A fitted model's guesses for real and hypothetical materials (not simulated directly):

germanium-silicon-arsenic-selenium glass (8 at.% Ge, 24 at.% Si, 32 at.% As and 36 at.% Se) was studied in an ML model of a learned potential, where its density equals 3.78 g/cm³. Within an ML model of a learned potential, germanium-antimony-selenium glass (10 at.% Ge, 24 at.% Sb and 66 at.% Se) is found to have a density of 4.77 g/cm³. gallium-germanium-silicon-oxygen glass (27 at.% Ga, 10 at.% Ge, 7 at.% Si and 56 at.% O) was studied in an ML model of a learned potential, where its density equals 3.79 g/cm³. Within an ML model of a learned potential, silicon-sulfur glass (28 at.% Si and 72 at.% S) is found to have a density of 1.79 g/cm³. amorphous Sb9Te91 was studied in an ML model of a learned potential, where its density equals 6.01 g/cm³. Si$_{35.2}$Sr$_{1.5}$O$_{46.2}$N$_{17.1}$ glass was studied in an ML model of a learned potential, where its density equals 2.59 g/cm³. Within an ML model of a learned potential, Al$_{24.3}$Y$_{7.3}$Si$_{6.9}$O$_{61.4}$ glass is found to have a density of 3.29 g/cm³. Within an ML model of a learned potential, arsenic-antimony-tellurium glass (30 at.% As, 16 at.% Sb and 54 at.% Te) is found to have a density of 5.67 g/cm³. gallium-silicon-tellurium-sulfur glass (14 at.% Ga, 7 at.% Si, 71 at.% Te and 8 at.% S) was studied in an ML model of a learned potential, where its density equals 5.06 g/cm³. silicon-antimony-selenium glass (18 at.% Si, 21 at.% Sb and 61 at.% Se) was studied in an ML model of a learned potential, where its density equals 4.10 g/cm³. Within an ML model of a learned potential, Si$_{25}$Al$_{10.1}$Sr$_{5.2}$O$_{38.2}$N$_{21.5}$ glass is found to have a density of 3.00 g/cm³. Si$_{23.3}$La$_{8.5}$Al$_{3.5}$O$_{64.7}$ glass was studied in an ML model of a learned potential, where its density equals 3.31 g/cm³. Within an ML model of a learned potential, gallium-selenium glass (23 at.% Ga and 77 at.% Se) is found to have a density of 4.38 g/cm³. Within an ML model of a learned potential, Y$_{17.1}$Si$_{14.9}$Ta$_{3.6}$O$_{64.4}$ glass is found to have a density of 4.41 g/cm³. amorphous Si24Sb6Se70 was studied in an ML model of a learned potential, where its density equals 3.50 g/cm³. Within an ML model of a learned potential, amorphous Al54As46 oxynitride with 12% N is found to have a density of 3.50 g/cm³. amorphous Se64La24Al12 oxynitride with 24% N was studied in an ML model of a learned potential, where its density equals 4.48 g/cm³. amorphous Si69Y17Mg14 oxide was studied in an ML model of a learned potential, where its density equals 2.82 g/cm³. Within an ML model of a learned potential, Al$_{26.3}$Si$_{13.5}$O$_{47.5}$N$_{12.6}$ glass is found to have a density of 2.81 g/cm³. Within an ML model of a learned potential, amorphous Ge26Si16Se43Te15 is found to have a density of 4.14 g/cm³. Si$_{28.2}$Ta$_{7.1}$O$_{45.9}$N$_{18.8}$ glass was studied in an ML model of a learned potential, where its density equals 3.65 g/cm³. Al$_{14.9}$Si$_{11.3}$Ta$_{5.8}$Y$_{4.4}$O$_{58.5}$N$_{5.1}$ glass was studied in an ML model of a learned potential, where its density equals 3.96 g/cm³. Within an ML model of a learned potential, amorphous Ge41Te50Se9 is found to have a density of 5.24 g/cm³. Y$_{9.8}$Si$_{9.1}$Ta$_{9.1}$Sr$_{8.3}$O$_{63.8}$ glass was studied in an ML model of a learned potential, where its density equals 5.17 g/cm³.